Estimated by a model fitted to DFT

| Compound | Theory | Remark | Result |
|---|---|---|---|
| Be(0001)/TiO$_{2}$(101) (anatase type) | estimated r2SCAN+rVV10 | this method failed a lab check: a work of adhesion's change between two substrates | work of separation (WoS) 0.9 J/m² |
| YSi$_{2}$(103) [I4$_{1}$/amd] grown on TiTc(100) [Pm$\bar{3}$m] | estimated r2SCAN+rVV10 | - | work of interfacial separation 4.35 J/m² |
| Pt$_{2}$Ge(10$\bar{1}$0) [P$\bar{6}$2m] grown on Sr$_{2}$Ru$_{3}$O$_{10}$(100) [C2/m] | estimated r2SCAN+rVV10 | - | work of interfacial separation 1.44 J/m² |
| CaAg(111) [Cmcm] grown on BaSi$_{2}$O$_{5}$(100) [Pnma] | estimated r2SCAN+rVV10 | this method failed a lab check: work of separation | work of interfacial separation 0.85 J/m² |
| NiAl(110)/B-terminated aluminium diboride-type ScB$_{2}$(11$\bar{2}$1) | estimated r2SCAN+rVV10 | this method has passed no lab check, and failed one on pairs that react | work of separation (WoS) 3.52 J/m² |
| HoAs(100) [Fm$\bar{3}$m] grown on LiC(011) [Immm] | estimated r2SCAN+rVV10 | this method failed a lab check: work of separation | work of interfacial separation 0.53 J/m² |
| TiO(001) [C2/m] grown on BiGaO$_{3}$(001) [Pcca] | estimated r2SCAN+rVV10 | this method failed a lab check: work of separation | work of interfacial separation 2.03 J/m² |